Surrogate-model predictions

ML-predicted r²SCAN+rVV10 predicts that monoclinic Ni5Ge3(100) covered by orthorhombic hafnium monosilicide (001) has a work per unit area to separate the interface into two free surfaces of 3.74 J/m².
ML-predicted r²SCAN+rVV10 predicts that barium(110) deposited on B-terminated niobium diboride (0001) (aluminium diboride type) (remark: this method has passed no lab check, and failed one on pairs that react) has a reversible work per unit area to separate the interface into two free surfaces of 2.76 J/m².